Formula & Symmetry & Functional & Remark & Estimated energy gap [eV] \\
\hline
NaNdO$_8$S$_2$ & P$\bar{1}$ & ML-r2SCAN meta-GGA & 4f levels left out & 6.31 \\